Estimated by a model fitted to DFT

| formula | theory | work of separation [J/m²] |
|---|---|---|
| tetragonal CoPt(101) on a cubic HfB12(111) substrate | ML-estimated r2SCAN+rVV10 | 4.9 |
| AuCu3-type TmIn3(111) on a hexagonal Sm(0001) substrate | ML-estimated r2SCAN+rVV10 | 2.2 |